Machine-learning estimates, not calculations

Crystal, Symmetry, System, Functional, Result
o-HfO2, "Pca21, No. 29", Be_Hf–Fe_Hf, surrogate HSE, Eb (> 0 is attractive) for (Be_Hf-Fe_Hf) (q = -1) from Be_Hf (q = -1) + Fe_Hf (q = 0) 0.71 eV
sapphire (Al2O3), -, F_O–Cu_i, estimated HSE, Eb (> 0 is attractive) for (F_O-Cu_i) (q = +2) from F_O (q = +1) + Cu_i (q = +1) -0.23 eV
α-quartz GeO2, "P3121, No. 152", Hf_Ge–Mg_Ge, ML-predicted HSE, "Eb (> 0 is attractive) for n-type limit, EF = Ec 0.18 eV"
cuprite Cu2O, -, F_O–Vac_Cu, ML-predicted HSE, Eb (> 0 is attractive) for (F_O-Vac_Cu) (q = 0) from F_O (q = +1) + Vac_Cu (q = -1) 1.35 eV
4H-SiC, P63mc, Ge on Si's site next to S on Si's site, ML-estimated HSE, "Eb (> 0 is attractive) for n-type limit, EF = Ec 0.04 eV"
wurtzite GaN, P63mc, As on N's site next to interstitial Fe, surrogate HSE, Eb (> 0 is attractive) for (As_N-Fe_i) (q = 0) from As_N (q = 0) + Fe_i (q = 0) 0.25 eV
AlN, -, C_N–Co_i, ML-HSE, "Eb (> 0 is attractive) for n-type limit, EF = Ec 0.15 eV"
hafnon (HfSiO4), -, In_Si–Y_Si, ML-predicted HSE, Eb (> 0 is attractive) for (In_Si-Y_Si) (q = -2) from In_Si (q = -1) + Y_Si (q = -1) -0.37 eV
cubic Y2O3, "Ia-3, No. 206", Ga_Y–Vac_O, estimated HSE, Eb (> 0 is attractive) for (Ga_Y-Vac_O) (q = -1) from Ga_Y (q = -1) + Vac_O (q = 0) 1.27 eV
h-BN, -, O_N–Cr_i, ML-estimated HSE, Eb (> 0 is attractive) for (O_N-Cr_i) (q = 0) from O_N (q = 0) + Cr_i (q = 0) 1.91 eV
tungstenite (WS2), "P63/mmc, No. 194", Ga_S–Sn_W, ML-estimated HSE, Eb (> 0 is attractive) for EF = Ev + Eg/2 0.96 eV
m-ZrO2, -, Ta_Zr–Ti_Zr, estimated HSE, "Eb (> 0 is attractive) for n-type limit, EF = Ec 0.06 eV"
wurtzite BeO, -, P_O–Ti_Be, ML-predicted HSE, Eb (> 0 is attractive) for (P_O-Ti_Be) (q = +1) from P_O (q = -1) + Ti_Be (q = +2) 3.33 eV
diamond cubic Si, Fd-3m, "Ag on Si's site next to vanadium (V, which isn't a vacancy) on Si's site", ML-HSE, Eb (> 0 is attractive) for EF = Ev + Eg/2 1.4 eV
ZnTe, -, substitutional O on the Te site neighboring substitutional B on the Zn site, surrogate HSE, Eb (> 0 is attractive) for neutral defects 0.25 eV
A-La2O3, -, F_O–Te_O, surrogate HSE, Eb (> 0 is attractive) for (F_O-Te_O) (q = +3) from F_O (q = +1) + Te_O (q = +2) 0.08 eV
HfZrO4, "Pc, No. 7", "Ta_Hf–K_i, atomically ordered alloy", estimated HSE, Eb (> 0 is attractive) for neutral defects 0.82 eV
rhombohedral LaAlO3, R-3c, Sb on La's site next to interstitial H, ML-estimated HSE, Eb (> 0 is attractive) for (Sb_La-H_i) (q = +3) from Sb_La (q = +2) + H_i (q = +1) 0.28 eV
zinc-blende SiGe, -, "Zn_Si–Vac_Si, atomically ordered alloy", ML-HSE, Eb (> 0 is attractive) for (Zn_Si-Vac_Si) (q = -3) from Zn_Si (q = -2) + Vac_Si (q = -1) -0.23 eV
MgO, -, Sn_Mg–Y_Mg, ML-estimated HSE, Eb (> 0 is attractive) for neutral defects 0.79 eV
bixbyite In2O3, -, Ca_In–Na_i, ML-HSE, Eb (> 0 is attractive) for EF = Ev + Eg/2 0.56 eV
beta-Ga2O3, C2/m, Ge on Ga's site next to Nb on Ga's site, ML-estimated HSE, Eb (> 0 is attractive) for EF = Ev + Eg/2 -0.61 eV
rutile SnO2, -, Sb_Sn–Cl_i, estimated HSE, Eb (> 0 is attractive) for neutral defects -0.4 eV
AlAs, -, F_As–In_Al, ML-HSE, Eb (> 0 is attractive) for neutral defects 0.75 eV
ZnO, -, Ta_Zn–Ni_i, estimated HSE, Eb (> 0 is attractive) for (Ta_Zn-Ni_i) (q = +1) from Ta_Zn (q = +1) + Ni_i (q = 0) 0.17 eV
InGaZnO4, "P2/m, No. 10", "Sr_Zn–Vac_Ga, atomically ordered alloy", estimated HSE, "Eb (> 0 is attractive) for p-type limit, EF = Ev 1.65 eV"
CuAu-I ordered InGaAs2, -, "Ga_As–Sr_In, atomically ordered alloy", ML-HSE, Eb (> 0 is attractive) for (Ga_As-Sr_In) (q = +1) from Ga_As (q = +1) + Sr_In (q = -1) + h⁺ 0.7 eV
α-quartz SiO2, -, S_O–Se_O, ML-HSE, Eb (> 0 is attractive) for (S_O-Se_O) (q = +2) from S_O (q = +1) + Se_O (q = +1) 0.76 eV
tetragonal SrTiO3, -, F_O–N_i, surrogate HSE, Eb (> 0 is attractive) for neutral defects 1.3 eV
cubic diamond (C), -, B_C–H_i, estimated HSE, Eb (> 0 is attractive) for (B_C-H_i) (q = 0) from B_C (q = -1) + H_i (q = +1) 2.07 eV
GaAs, -, Ge_Ga–Re_Ga, surrogate HSE, "Eb (> 0 is attractive) for n-type limit, EF = Ec 0.29 eV"
alpha-SnO, -, Al_Sn–Zr_Sn, ML-predicted HSE, "Eb (> 0 is attractive) for n-type limit, EF = Ec 0.04 eV"